Task: estimate the ML-r²SCAN result for BaCuP (space group P6_3/mmc).
Answer: reflectance at 450 nm 35.5 %

Q: What does ML-r²SCAN give for HoRhIn (space group Pnma)?
A: The reflectance at 450 nm is 52.0 %.

Task: estimate the ML-r²SCAN result for ScYPt2 (space group Amm2).
Answer: reflectance at 450 nm 48.1 %

Task: estimate the ML-r2SCAN+rVV10 shifted to the HSE06 gap result for Sr2Sb2S5 (space group Ima2).
Answer: ideal PCE at 0.5 μm absorber thickness (direct transitions only) 28.5 %

Q: What does ML-r²SCAN give for SrTbNi2P2 (space group P-3m1)?
A: The D(EF) is 0.272 per eV per atom.

Task: estimate the ML-r²SCAN result for Ga4Al7 (space group C2/m).
Answer: P-wave velocity VP 4.91 km/s

Task: estimate the ML-r²SCAN result for CoLiGe (space group P4_2/mmc).
Answer: position of the lowest plasmon resonance 16.8 eV

Task: estimate the ML-r²SCAN result for BaEu2IrRuO8 (space group P2_1/c).
Answer: formation energy with SOC -2.32 eV atom⁻¹

Task: estimate the ML-r2SCAN+U+rVV10 shifted to the HSE06 gap result for CoIBr (space group P6_3mc).
Answer: ordinary index no at 589 nm (E ⊥ c) 2.26

Task: estimate the ML-r²SCAN result for BaSr2InO4F (space group I4/mcm).
Answer: in-plane electron effective mass m*ab 0.45 m0

Task: estimate the ML-r²SCAN result for YMg11Ru (space group C2/m).
Answer: LSPR quality factor −ε′/ε″ (λ = 633 nm) 0.51

Task: estimate the ML-r2SCAN+rVV10 result for Rb5LaCl8 (space group I-4).
Answer: mh (∥ ab) 13.3 m0